ML-HSE06 gives C6H12N2S2 (space group No. 14) an estimated band gap of 4.87 eV.

ML-HSE06 predicts that Sr6TeSe3O2 (space group C2/m) has an electronic permittivity of 4.53.

ML-r²SCAN+rVV10 predicts that F-43m AlP(110) on Pm-3m HfIr3(110) (remark: this method failed a lab check) has a work of separation of 3.92 J/m².

ML-r²SCAN gives Ba7Y7Mg2Co17Ge29 (space group No. 1) a shear modulus of 45.6 GPa.

ML-r²SCAN+U gives the (Fe_W + W_Fe) defect complex in iron tungsten oxide Fe2WO6 (space group No. 136) (charge: 0) an energy to exchange two nearby atoms of 1.11 eV.

ML-r²SCAN predicts that c-BN(001) covered by TaNi3 has an interface energy of 4.01 J/m².

ML-r²SCAN with HSE06 band edges predicts that Zr on Sc's site in KBaScMoO6 (space group P63mc) (remark: further charges may be stable) has a transition level above valence band (+1/0) of 2.94 eV.

ML-r²SCAN gives amorphous Ga34Zr12Se54 (remark: a learned potential made the glass) a static dielectric constant of 14.8.